{"formula": "AlAuCuZr", "sg": "No. 186", "xc": "ML-r2SCAN", "estimated bandgap energy [eV]": 0.0}
{"formula": "Ca2BiVO6", "sg": "Cmc21", "case": "Bi on Ca's site", "xc": "ML-HSE06", "remark": "further charges may be stable", "ε(0/−1) − E_v [eV]": 4.0}
{"formula": "melt-quenched amorphous La0.42Si0.38Al0.2OxNy (N/(N+O) = 0.08)", "xc": "an ML model of a learned potential", "ρ_mass [g/cm^3]": 4.4}
{"formula": "Hg3P", "sg": "No. 63", "case": "P_Hg + Hg_P antisite pair, charge: 0", "xc": "ML-r2SCAN", "total energy change on exchanging the positions of two nearby atoms [eV]": 1.2}